At the ML-r2SCAN+rVV10 level, Pb (111) bonded to LaPO4 (010) (remark: this method failed a lab check) shows a contact angle of 105 degrees.
At the ML-r2SCAN+rVV10 level, Rh (111) bonded to InTaO4 (−111) (remark: this method failed a lab check) shows a contact angle of 115 degrees.